W(110) on Ti-terminated PbTiO3(100) by ML-r2SCAN+rVV10 (remark: this method failed a lab check) => work of adhesion Wad (at most 2γ_metal) 2.31 J/m2
Ir(111) on MoSi2(101) by ML-r2SCAN+rVV10 (remark: this method failed a lab check) => work of adhesion Wad (at most 2γ_metal) 4.56 J/m2
Pb(001) on VC(110) by ML-r2SCAN+rVV10 (remark: this method failed a lab check) => work of adhesion Wad (at most 2γ_metal) 0.93 J/m2
Os(0001) on polar orthorhombic hafnia-structured ZrO2(110) by ML-r2SCAN+rVV10 (remark: this method failed a lab check) => work of adhesion Wad (at most 2γ_metal) 1.85 J/m2
Ag(001) on MoSi-terminated Mo3Si(001) by ML-r2SCAN+rVV10 (remark: this method failed a lab check) => work of adhesion Wad (at most 2γ_metal) 2.48 J/m2
CuPd(110) on BeO(10−10) by ML-r2SCAN+rVV10 (remark: this method failed a lab check) => work of adhesion Wad (at most 2γ_metal) 0.89 J/m2
Rh(111) on Mo-terminated MoC(0001) by ML-r2SCAN+rVV10 (remark: this method failed a lab check) => work of adhesion Wad (at most 2γ_metal) 5.5 J/m2
Ni(111) on Zr-terminated Zr2SnC(0001) by ML-r2SCAN+rVV10 (remark: this method failed a lab check) => work of adhesion Wad (at most 2γ_metal) 4.68 J/m2
Ta(110) on SnO2(101) (rutile structure) by ML-r2SCAN+rVV10 (remark: this method failed a lab check) => work of adhesion Wad (at most 2γ_metal) 4.17 J/m2
Ta(110) on ZnO(10−10) by ML-r2SCAN+rVV10 (remark: this method failed a lab check) => work of adhesion Wad (at most 2γ_metal) 2.71 J/m2
Fe(110) on Sr-ended SrZrO3(101) (orthorhombic perovskite structure) by ML-r2SCAN+rVV10 (remark: this method failed a lab check) => work of adhesion Wad (at most 2γ_metal) 1.32 J/m2
Cu3Au(111) on Sc2O3(110) by ML-r2SCAN+rVV10 (remark: this method failed a lab check) => work of adhesion Wad (at most 2γ_metal) 1.02 J/m2
TiAl(101) on LaInO3(010) by ML-r2SCAN+rVV10 (remark: this method failed a lab check) => work of adhesion Wad (at most 2γ_metal) 3.14 J/m2
Rh(001) on corundum-structured In2O3(11−20) by ML-r2SCAN+rVV10 (remark: this method failed a lab check) => work of adhesion Wad (at most 2γ_metal) 2.17 J/m2
Tl(0001) on ReB2(11−20) by ML-r2SCAN+rVV10 (remark: this method failed a lab check) => work of adhesion Wad (at most 2γ_metal) 0.94 J/m2
Pt(001) on TaN-terminated ε-TaN-structured TaN(0001) by ML-r2SCAN+rVV10 (remark: this method failed a lab check) => work of adhesion Wad (at most 2γ_metal) 2.93 J/m2